{"compound": "Nb₂O₅", "space_group": "C2/c", "method": "ML-r2SCAN, quasi-harmonic to first order", "average linear CTE at 300 K (r2SCAN) [ppm/K]": 4.2}
{"compound": "CrFePd₄", "space_group": "P4/mmm", "method": "ML-r2SCAN, quasi-harmonic to first order", "average linear CTE at 300 K (r2SCAN) [ppm/K]": 12.8}
{"compound": "GeIrTe4", "space_group": "C2/m", "method": "ML-r2SCAN, quasi-harmonic to first order", "average linear CTE at 300 K (r2SCAN) [ppm/K]": 12.3}
{"compound": "La₃Ce₃B₂N₄", "space_group": "Cmcm", "method": "ML-r2SCAN, quasi-harmonic to first order", "average linear CTE at 300 K (r2SCAN) [ppm/K]": 9.5}